Estimates for ideal, clean interfaces

When the YN(100) (Fm-3m)/Ca2Si(001) (Pnma) interface is calculated with ML-predicted r²SCAN+rVV10, the separation work is 0.94 J/m².
We ran ML-predicted r²SCAN+rVV10 on the RbO(011) (Immm)/AgInTe2(110) (I-42d) interface and found that its separation work is 0.33 J/m².